A machine-learned model estimated all of the following values to approximate the stated functional; they are not calculations or measurements. Some random noise has been added.

The binding energy (cost of moving the two defects far apart, all species neutral) that ML-predicted HSE06 assigns to Na at an interstitial site directly beside the vanadium-on-Sc substitution in bixbyite Sc2O3 is 0.63 eV.
For the pair binding energy (neutral charge states, negative if unbound) of a single Zn atom replacing Cu as a nearest neighbour of Ga on the Cu sublattice in cuprite Cu2O, ML-predicted HSE06 yields 1.1 eV.
Entry for the Br-on-O substitution and an interstitial Ni atom side by side in rutile TiO2: ML-predicted HSE06 association energy (energy released on pairing, with all species neutral) = -0.7 eV.
Estimated neutral-pair binding energy (positive when the pair is more stable than its separate neutral parts) for the Li_i defect as a nearest neighbour of interstitial Zr in α-quartz SiO2 (ML-predicted HSE06): -0.1 eV.
For the binding energy (drop in energy from two distant neutral defects to one neutral pair) for the Be monovacancy immediately neighbouring one vanadium atom in place of a host Be atom in BeO (P63mc), the ML-predicted HSE06 value is 7.5 eV.
Applied to one Mg atom in place of a host Si atom adjacent to the F_O substitutional defect in α-quartz SiO2, ML-predicted HSE06 gives the defect-pair binding energy (all species neutral, positive for attraction) as 6.9 eV.
